Neural-network predictions for real and hypothetical materials (not first-principles results).

BaAlAsO5 (P3221), Be on Al's site, in the growth that favours it most by ML-r²SCAN with HSE06 band edges (remark: further charges may be stable) → defect formation energy with E$_{F}$ halfway between the VBM and CBM 0.41 eV
La$_{4}$AlGaAg$_{2}$S$_{10}$ (P1, triclinic) by ML-r²SCAN → ε(0) 18.5
barium indium niobate (Ba$_{2}$InNbO$_{6}$) (P4mm, tetragonal) by ML-r²SCAN+rVV10 → effective mass of holes 1.51 m_e
Rh(001) on CaMoO4(001) (scheelite structure) by ML-r²SCAN+rVV10 (remark: this method failed a lab check) → interface separation energy 1.15 J/m^2
FeCo$_{4}$Si (P3m1, trigonal), (0001) surface plane by ML-r²SCAN → r2SCAN-calculated chlorine adsorption energy ΔE_Cl -1.42 eV
PdAu$_{2}$ (P2$_{1}$/c, monoclinic), Au–Pd antisite pair, charge: 0 by ML-r²SCAN → formation energy of a pair of neighbouring anti-site defects 0.27 eV
TaReB (Pnma), (210) surface by ML-RPBE → OH adsorption energy (RPBE) -1.18 eV
Mn$_{4}$GeSiC$_{2}$ (P$\bar{6}$m2, hexagonal) by ML-r²SCAN → ω$_{p}$ 2.73 eV
Ca$_{3}$Mg$_{5}$F$_{16}$ (P$\bar{3}$m1, trigonal), Y-for-Ca substitution by ML-HSE06 (remark: further charges may be stable) → (+1/0) charge transition level above the VBM 8.33 eV
La$_{4}$S$_{2}$I$_{3}$ (P$\bar{3}$m1, trigonal) by ML-r²SCAN+rVV10 → ω$_{p}$ 2.34 eV
Cd$_{2}$AuGaS$_{4}$ (I$\bar{4}$, tetragonal) by ML-HSE06 → predicted band gap E$_{g}$ 1.40 eV
CaAmF$_{5}$ (P$\bar{3}$m1, trigonal) by ML-r²SCAN → effective mass of holes 25.6 m_e